{"compound": "tetragonal Th-Fe-Bi compound ThFeBi2", "space_group": "P4/nmm, tetragonal", "method": "ML-r2SCAN meta-GGA", "DOS at the Fermi level [per eV per atom]": 0.440}
{"compound": "orthorhombic Ca-Ni-Al compound Ca3Ni3Al", "space_group": "Cmcm, orthorhombic", "method": "ML-r2SCAN meta-GGA", "DOS at the Fermi level [per eV per atom]": 0.526}
{"compound": "cubic tantalum technetium osmium germanide TaTcOsGe", "space_group": "F-43m, cubic", "method": "ML-r2SCAN meta-GGA", "DOS at the Fermi level [per eV per atom]": 0.0302}
{"compound": "tetragonal Y-Zn-Ga compound Y5Zn4Ga4", "space_group": "I4/m, tetragonal", "method": "ML-r2SCAN meta-GGA", "DOS at the Fermi level [per eV per atom]": 0.486}
{"compound": "cubic tantalum tin germanide Ta6SnGe", "space_group": "Pm-3, cubic", "method": "ML-r2SCAN meta-GGA", "DOS at the Fermi level [per eV per atom]": 1.26}
{"compound": "cubic MgZrFAg", "space_group": "F-43m, cubic", "method": "ML-r2SCAN meta-GGA", "DOS at the Fermi level [per eV per atom]": 0.374}
{"compound": "monoclinic Sc-Co compound ScCo5", "space_group": "Cm, monoclinic", "method": "ML-r2SCAN meta-GGA", "DOS at the Fermi level [per eV per atom]": 0.84}
{"compound": "tetragonal ZrY2Cu2O4P2", "space_group": "I4/mmm, tetragonal", "method": "ML-r2SCAN+rVV10", "DOS at the Fermi level [per eV per atom]": 0.155}